* SnPd₂N₃ (#8), (10-2)-oriented surface: ML-r²SCAN+D4 surface energy 0.9 J/m2
* LaV₃CuPb₇O₁₄ (#63): ML-r²SCAN+U predicted band gap 0.8 eV
* Ca₂Zn₃CoIr (#186): ML-r2SCAN bulk modulus 75 GPa
* TaAl₃/Si (001) interface: ML-r²SCAN with HSE06 band edges (remark: this method failed a lab check) electron barrier 0.4 eV